Learned estimates of DFT results (not simulated directly)

SbBO3 (C2/c) by ML-r2SCAN and r2SCAN+rVV10 → ε(0) 12.3
orthorhombic Y2MgO4 (Cmme) by ML-r²SCAN → shear modulus μ 73 GPa
Pd3Au2Hg2Ti4 (I4/mmm), (001) surface by an ML model of the study of adsorption in HSE06 (starting from r2SCAN's structures) → hybrid-DFT (HSE06) adsorption energy for *H 0.32 eV
Ti3Zr on amorphous HfSiO4 by ML-r²SCAN (remark: a learned potential made the glass; this method failed a lab check) → eWF 3.94 eV
Si0.7Mg0.3O1.03N0.44 on top of GaN by ML-r2SCAN with hybrid band edges (remark: a learned potential made the glass; this method failed a lab check) → conduction-band offset ΔEc (Si0.7Mg0.3O1.03N0.44 minus GaN) 2.88 eV
Hf(10-10) contact to single-layer MoSi2N4 by ML-r2SCAN+rVV10 → work per unit area to rigidly separate the interface 0.69 J m-2
monoclinic Sc35WGa18 (Cm) by ML-GGA-PBEsol → incompressibility 78 GPa
CuPd(110)/zircon-structured ZrSiO4(101) by ML-r2SCAN+rVV10 with HSE06 band edges → electron Schottky barrier 3.42 eV